1. Y3Sc4Tl3S12 [I-4]: ML-r2SCAN+rVV10 and r2SCAN Froehlich coupling parameter of the electron polaron 2.54
2. ZnAsCN [R3m]: ML-DFT-r2SCAN Froehlich coupling parameter of the electron polaron 0.77